Output of a DFT surrogate (not first-principles results).

SnSc2MgCa6As8 (P213, no. 198); ML-r²SCAN+rVV10; electron band mass: 1.57 mₑ